Machine-learning estimates, not calculations

Calculations on Sr(111) on ScN(001) (rock salt structure) with estimated r²SCAN+rVV10 (remark: this method failed its lab check) yield a work of separation of 0.68 J/m².
With estimated r²SCAN+rVV10, we obtain for orthorhombic Mo₂C(101) on tetragonal ZrO₂(101) (remark: this method failed a lab check: work of separation) a work of separation of 1.93 J/m².
Calculations on Fm-3m TiN(100) on P4/mmm NbRu(101) with estimated r²SCAN+rVV10 yield a work of separation of 3.31 J/m².
Calculations on Fm-3m Pt(111) on C2/c Cu6Sn5(110) with estimated r²SCAN+rVV10 yield a work of separation of 3.13 J/m².
Calculations on rhombohedral Ti₈C₅(0001) on monoclinic MnPS₃(001) with estimated r²SCAN+rVV10 (remark: this method failed a lab check: work of separation) yield a work of separation of 3.33 J/m².
Calculations on Pm-3n Cr3Si(100) on Fm-3m KBr(110) with estimated r²SCAN+rVV10 (remark: this method failed a lab check: work of separation) yield a work of separation of 0.88 J/m².
With estimated r²SCAN+rVV10, we obtain for PbFCl-type BaHCl(001) on antiperovskite K₃OI(110) a work of separation of 0.13 J/m².
With estimated r²SCAN+rVV10, we obtain for tetragonal MgF₂(101) on orthorhombic perovskite NaMgF₃(001) a work of separation of 0.73 J/m².
Calculations on orthorhombic Pd₂B(010) on tetragonal TaAs(001) with estimated r²SCAN+rVV10 yield a work of separation of 3.77 J/m².
With estimated r²SCAN+rVV10, we obtain for rhombohedral NaLuS₂(101̄4) on cubic MgAl₂O₄(100) a work of separation of 1.52 J/m².
Calculations on hexagonal MoN(112̄0) on hexagonal AuSn(0001) with estimated r²SCAN+rVV10 yield a work of separation of 2.21 J/m².
Calculations on cubic CaSe(100) on orthorhombic FeSe₂(101) with estimated r²SCAN+rVV10 yield a work of separation of 0.69 J/m².
Calculations on fcc Co(110) on δ-Ni₂Si(100) with estimated r²SCAN+rVV10 yield a work of separation of 4.52 J/m².
Calculations on Im-3m Ta(110) on I-43d Bi4Si3O12(110) with estimated r²SCAN+rVV10 (remark: this method failed a lab check: work of separation) yield a work of separation of 2.88 J/m².
Calculations on NaTl-type LiGa(100) on defect chalcopyrite ZnIn₂Te₄(001) with estimated r²SCAN+rVV10 (remark: this method failed a lab check: work of separation) yield a work of separation of 1.21 J/m².
Calculations on P63/mcm Hf5Ge3(10-10) on P-4m2 CdZnTe2(100) [zincblende (110)] with estimated r²SCAN+rVV10 (remark: this method failed a lab check: work of separation) yield a work of separation of 1.87 J/m².
Calculations on cubic BaSnO₃(100) on rhombohedral RbErS₂(0001) with estimated r²SCAN+rVV10 yield a work of separation of 0.53 J/m².
With estimated r²SCAN+rVV10, we obtain for I4/mmm HfH2(101) on C2/m ZnV2O6(001) (remark: this method failed a lab check: work of separation) a work of separation of 1.95 J/m².
With estimated r²SCAN+rVV10, we obtain for bcc Nb(110) on orthorhombic CaZrO₃(100) (remark: this method failed a lab check: work of separation) a work of separation of 2.14 J/m².
Calculations on the Ce(111)/Nb-terminated 211 MAX-structured Nb₂AlC(0001) interface with estimated r²SCAN+rVV10 (remark: this method has passed no lab check, and failed one on pairs that react) yield a work of separation of 3.44 J/m².
With estimated r²SCAN+rVV10, we obtain for the Li(110)/β-NaFeO2-structured MgSiN₂(100) interface (remark: this method failed its lab check) a work of separation of 1.7 J/m².
With estimated r²SCAN+rVV10, we obtain for hcp Er(0001) on tetragonal YB₄(100) a work of separation of 3.08 J/m².
Calculations on cubic SrTl(100) on hexagonal SrAs(101̄0) with estimated r²SCAN+rVV10 (remark: this method failed a lab check: work of separation) yield a work of separation of 1.15 J/m².
Calculations on cubic ZrIr₃(100) on A15 Cr₃Si(100) with estimated r²SCAN+rVV10 yield a work of separation of 5.31 J/m².
Calculations on the Sb(0001)/olivine-structured BeAl₂O₄(100) interface with estimated r²SCAN+rVV10 (remark: this method failed a lab check: a work of adhesion's change between two substrates) yield a work of separation of 0.56 J/m².
Calculations on P4/mmm MnIr(110) on P213 PtAl(111) with estimated r²SCAN+rVV10 yield a work of separation of 3.96 J/m².
Calculations on hexagonal Hf₂S(0001) on cubic Si(111) with estimated r²SCAN+rVV10 (remark: this method failed a lab check: work of separation) yield a work of separation of 3.65 J/m².
With estimated r²SCAN+rVV10, we obtain for the Rh(001)/lithiophosphate-structured Li₃PO₄(110) interface (remark: this method failed a lab check: a work of adhesion's change between two substrates) a work of separation of 0.69 J/m².
Calculations on Pnma LaYO3(001) on Fd-3m ZnRh2O4(110) with estimated r²SCAN+rVV10 yield a work of separation of 2.77 J/m².
Calculations on P21/c As2Se3(010) on R-3m KBiS2(10-14) with estimated r²SCAN+rVV10 yield a work of separation of 0.35 J/m².
With estimated r²SCAN+rVV10, we obtain for tetragonal FePt(100) on rhombohedral LaAlO₃(112̄0) (remark: this method failed a lab check: work of separation) a work of separation of 1.77 J/m².
With estimated r²SCAN+rVV10, we obtain for δ-Ni₂Si(001) on TaN(112̄0) (P6̄m2) a work of separation of 4.2 J/m².